Estimates for ideal, clean interfaces

{"formula": "film of monoclinic Ba2ZnO3(001) on hexagonal GaN(10-10)", "xc": "estimated r2SCAN+rVV10", "work of separation W_sep [J m-2]": 1.78}
{"formula": "film of tetragonal Ir3Si(001) on orthorhombic Ti6Ge5(010)", "xc": "estimated r2SCAN+rVV10", "work of separation W_sep [J m-2]": 4.73}
{"formula": "film of anti-PbCl2-type Cs2S(001) on PbFCl-type CaHBr(001)", "xc": "estimated r2SCAN+rVV10", "work of separation W_sep [J m-2]": 0.19}
{"formula": "film of fcc Cu(100) on fcc Co(110)", "xc": "estimated r2SCAN+rVV10", "work of separation W_sep [J m-2]": 3.1}
{"formula": "film of tetragonal PbTiO3(100) on rhombohedral KYS2(0001)", "xc": "estimated r2SCAN+rVV10", "work of separation W_sep [J m-2]": 0.49}
{"formula": "film of MAX-phase Ti2GaN(0001) on tetragonal Nb5Ge3(110)", "xc": "estimated r2SCAN+rVV10", "work of separation W_sep [J m-2]": 4.76}
{"formula": "Cmcm YGe3(010) on Pm-3m AuZn(111)", "xc": "estimated r2SCAN+rVV10", "work of separation W_sep [J m-2]": 2.83}
{"formula": "interface between Fe(110) and Ta2O5(100) (B-type pentoxide structure)", "xc": "estimated r2SCAN+rVV10", "remark": "this method failed a lab check: a work of adhesion's change between two substrates", "work of separation W_sep [J m-2]": 1.62}
{"formula": "film of orthorhombic Nb2B3(010) on tetragonal RbAlF4(001)", "xc": "estimated r2SCAN+rVV10", "remark": "this method failed a lab check: work of separation", "work of separation W_sep [J m-2]": 0.18}
{"formula": "film of cubic ScB12(100) on orthorhombic Ti6Ge5(010)", "xc": "estimated r2SCAN+rVV10", "work of separation W_sep [J m-2]": 3.28}
{"formula": "C2/m Ni3Sn4(001) on P-62m TaN(11-20)", "xc": "estimated r2SCAN+rVV10", "work of separation W_sep [J m-2]": 1.89}
{"formula": "film of orthorhombic ScGe2(010) on orthorhombic MgTi2O5(001)", "xc": "estimated r2SCAN+rVV10", "remark": "this method failed a lab check: work of separation", "work of separation W_sep [J m-2]": 1.56}